Estimated by a model fitted to DFT

We ran ML-estimated r²SCAN+rVV10 on Pm-3n V3Ge(111) on Cmcm CsCuO(110) (remark: this method failed a lab check: work of separation) and found that its work of separation is 0.62 J/m².

We ran ML-estimated r²SCAN+rVV10 on P63mc InN(10-10) on P-4m2 AlInAs2(001) [zincblende (100)] and found that its work of separation is 1.44 J/m².

We ran ML-estimated r²SCAN+rVV10 on Fm-3m CoSi2(110) on R-3m RbSmSe2(10-14) (remark: this method failed a lab check: work of separation) and found that its work of separation is 0.87 J/m².

We ran ML-estimated r²SCAN+rVV10 on Ge₄As₂Te₇(0001) covered by Ac(111) (remark: this method failed a lab check: work of separation) and found that its work of separation is 1.69 J/m².

We ran ML-estimated r²SCAN+rVV10 on NbSb₂(10-1) covered by W₅Si₃(110) and found that its work of separation is 2.28 J/m².

We ran ML-estimated r²SCAN+rVV10 on a film of Cu(001) on fluorite-structured SrF₂(111) (remark: this method failed a lab check: a work of adhesion's change between two substrates) and found that its work of separation is 0.49 J/m².

We ran ML-estimated r²SCAN+rVV10 on t-HfO₂(001) covered by MgPd(100) (remark: this method failed a lab check: work of separation) and found that its work of separation is 1.42 J/m².

When RuSi(110) covered by Rh(111) is calculated with ML-estimated r²SCAN+rVV10 (remark: this method failed a lab check: work of separation), the work of separation is 4.46 J/m².